Estimated by a model fitted to DFT

β-TeO₃(0001) deposited on trigonal Se(101̄0) | estimated r2SCAN+rVV10 | work of interfacial separation: 1.55 J m⁻²
P63mc GaN(10-10) on Pnma Sr2Si(100) | estimated r2SCAN+rVV10 | work of interfacial separation: 1.6 J m⁻²
P63/mmc CuS(0001) on R-3m Ba3As2O8(0001) | estimated r2SCAN+rVV10 (remark: this method failed a lab check: work of separation) | work of interfacial separation: 0.55 J m⁻²
cubic Ir(100) deposited on cubic ScS(100) | estimated r2SCAN+rVV10 | work of interfacial separation: 3.2 J m⁻²
P-3m1 Co2AlSi2(11-20) on P63/mmc Mg(0001) | estimated r2SCAN+rVV10 | work of interfacial separation: 2.11 J m⁻²
fluorite-type NiSi₂(111) deposited on cubic Co₂MnSi(111) | estimated r2SCAN+rVV10 | work of interfacial separation: 4.99 J m⁻²
cubic MgAg(100) deposited on cubic YSb(100) | estimated r2SCAN+rVV10 | work of interfacial separation: 1.22 J m⁻²
hexagonal MnSb(101̄0) deposited on orthorhombic ScAlN₂(110) [wurtzite (10-10)] | estimated r2SCAN+rVV10 (remark: this method failed a lab check: work of separation) | work of interfacial separation: 1.17 J m⁻²
hexagonal Pt₂Ge(112̄1) deposited on tetragonal SnO₂(101) | estimated r2SCAN+rVV10 (remark: this method failed a lab check: work of separation) | work of interfacial separation: 1.75 J m⁻²
fcc Au(111) deposited on monoclinic TaSb₂(201̄) | estimated r2SCAN+rVV10 | work of interfacial separation: 1.6 J m⁻²
L12 HfIr₃(111) deposited on cubic DyH₂(111) | estimated r2SCAN+rVV10 | work of interfacial separation: 3.04 J m⁻²
hexagonal Tc(0001) deposited on monoclinic ZnV₂O₆(001) | estimated r2SCAN+rVV10 (remark: this method failed a lab check: work of separation) | work of interfacial separation: 1.78 J m⁻²
hexagonal Nb₄AlC₃(0001) deposited on zinc-blende BeTe(110) | estimated r2SCAN+rVV10 (remark: this method failed a lab check: work of separation) | work of interfacial separation: 2.08 J m⁻²
Pm-3n Nb3Au(100) on I4/mcm Zr2Si(101) | estimated r2SCAN+rVV10 | work of interfacial separation: 3.87 J m⁻²
Fm-3m Li3Sb(110) on Pna21 BeSiN2(010) | estimated r2SCAN+rVV10 | work of interfacial separation: 1.28 J m⁻²
cubic Fe(111) deposited on orthorhombic Al₄CO₄(110) | estimated r2SCAN+rVV10 (remark: this method failed a lab check: work of separation) | work of interfacial separation: 1.33 J m⁻²